* Pd(001) on SnO(001) (litharge structure): ML-r2SCAN+rVV10 with HSE06 band edges Schottky barrier to the conduction band 0.01 eV
* HgPrCsO₃ (No. 63): ML-r2SCAN+rVV10 valence-band hole effective mass 2.71 m0